These calculated values have been blurred a little, so none is exact

- orthorhombic Hf1 O2 (Pca2$_{1}$), strontium on the hafnium site ($\mathrm{Sr_{Hf}}$): approximate HSE06 (0/-2) transition level above the valence band 1.6 eV